Rough figures, taken from calculations and perturbed at random

crystal; space group; system; functional; remark; result
alpha-Al2O3; R-3c, No. 167; (V_O–F_O) defect complex; approximate HSE06 hybrid DFT; "F_O–v_O(-2) has rearranged away from the named sites; at or just beyond a band edge in HSE06"; (2-/3-) charge transition level above the VBM 8.16 eV
4H-SiC; P63mc, No. 186; (O_i–Si_C) defect complex; approximate HSE06 hybrid DFT; -; binding energy for (Si_C-O_i)[2-] from Si_C[0] + O_i[2-] (positive = bound) 0 eV
monoclinic HfO2; P21/c, No. 14; Nb_Hf center; approximate HSE06 hybrid DFT; -; (+/0) charge transition level above the VBM 3.23 eV